Predictions of a model fitted to DFT for known or invented materials (not calculations):

With ML-r2SCAN shifted to the HSE06 gap, we obtain for Zn(OH)2 (space group Pnma) a refractive index n_c at 589 nm of 1.64. Calculations on MgTa2O6 (space group P21) with ML-r2SCAN shifted to the HSE06 gap yield a refractive index n_c at 589 nm of 2.14. Calculations on Ag2InAlTe4 (space group I-4) with ML-r2SCAN+rVV10 shifted to the HSE06 gap yield a refractive index n_c at 589 nm of 3.38. With ML-r2SCAN+rVV10 shifted to the HSE06 gap, we obtain for AgAlGeTe4 (space group I-4) a refractive index n_c at 589 nm of 3.87. Calculations on Ag8Ge15H8Se4O4 (space group P-1) with ML-r2SCAN+rVV10 shifted to the HSE06 gap yield a refractive index n_c at 589 nm of 3.43. Calculations on Hf6ThSb15Se44 (space group C2) with ML-r2SCAN+rVV10 shifted to the HSE06 gap yield a refractive index n_c at 589 nm of 3.90. Calculations on LiInTe2 (space group P63/mmc) with ML-r2SCAN shifted to the HSE06 gap yield a refractive index n_c at 589 nm of 3.79. Calculations on Ca3Hf8Zr4N18 (space group Cmcm) with ML-r2SCAN shifted to the HSE06 gap yield a refractive index n_c at 589 nm of 3.00. Calculations on Ba5SiSb2 (space group Pnma) with ML-r2SCAN+rVV10 shifted to the HSE06 gap yield a refractive index n_c at 589 nm of 3.63. Calculations on RbNa2ZnCl5 (space group P-6) with ML-r2SCAN shifted to the HSE06 gap yield a refractive index n_c at 589 nm of 1.64. With ML-r2SCAN shifted to the HSE06 gap, we obtain for K2LaYO4 (space group C2) a refractive index n_c at 589 nm of 1.83. With ML-r2SCAN shifted to the HSE06 gap, we obtain for KCrZrS4 (space group Pm) a refractive index n_c at 589 nm of 2.62. Calculations on Ba4N2BrCl (space group R-3m) with ML-r2SCAN+rVV10 shifted to the HSE06 gap yield a refractive index n_c at 589 nm of 2.36. Calculations on CsGeAsF6 (space group P312) with ML-r2SCAN+rVV10 shifted to the HSE06 gap yield a refractive index n_c at 589 nm of 1.53. Calculations on CsTiVS4 (space group Cm) with ML-r2SCAN shifted to the HSE06 gap yield a refractive index n_c at 589 nm of 2.77. Calculations on C4H8Ca3N6O10Te2 (space group P21/c) with ML-r2SCAN+rVV10 shifted to the HSE06 gap yield a refractive index n_c at 589 nm of 1.82. Calculations on La2NbO5 (space group P2/c) with ML-r2SCAN shifted to the HSE06 gap yield a refractive index n_c at 589 nm of 2.33. With ML-r2SCAN shifted to the HSE06 gap, we obtain for Sr6Sc4RuW2C2N15 (space group C2/m) a refractive index n_c at 589 nm of 2.92. Calculations on FrCu(SeO4)2 (space group R-3) with ML-r2SCAN+U shifted to the HSE06 gap yield a refractive index n_c at 589 nm of 2.13. Calculations on La2Te3 (space group Pnma) with ML-r2SCAN+rVV10 shifted to the HSE06 gap yield a refractive index n_c at 589 nm of 3.62. Calculations on BiTeCl (space group P3m1) with ML-r2SCAN+rVV10 shifted to the HSE06 gap yield a refractive index n_c at 589 nm of 3.20. Calculations on AlGaS3 (space group R-3c) with ML-r2SCAN+rVV10 shifted to the HSE06 gap yield a refractive index n_c at 589 nm of 2.52. With ML-r2SCAN shifted to the HSE06 gap, we obtain for Ba2EuB6O12 (space group R-3) a refractive index n_c at 589 nm of 1.64. With ML-r2SCAN shifted to the HSE06 gap, we obtain for YNbO4 (space group Cmcm) a refractive index n_c at 589 nm of 1.95.